Rough figures, taken from calculations and perturbed at random

Calculations on the complex formed by a zirconium dopant on a hafnium site and a lithium interstitial in monoclinic hafnium oxide (space group No. 14) with approximate DFT-HSE06 (remark: some electrons of Zr_Hf–Li_i(-1) may be the host's own; some electrons of Li_i(-1) may be the host's own) yield a pair binding energy (n-type limit, E_F = E_c, positive if bound) of 0.33 eV.

With approximate DFT-HSE06, we obtain for the complex formed by a boron dopant on a silicon site and a fluorine dopant on a carbon site in 4H-silicon carbide a pair binding energy (B_Si′ + F_C••• → (B_Si–F_C)••, positive if bound) of 3.35 eV.